# Neural-network predictions for possibly hypothetical materials

[ML-r²SCAN] AlN(10-10)/PdTe2 interface: interface energy = 2.0 J/m²